Machine-learning estimates, not calculations

Q: What does surrogate r²SCAN+rVV10 give for Fm-3m Yb(100) on P63mc ZnS(0001)A [4H polytype] (remark: this method failed a lab check: work of separation)?
A: The work of separation (WoS) is 1.68 J/m2.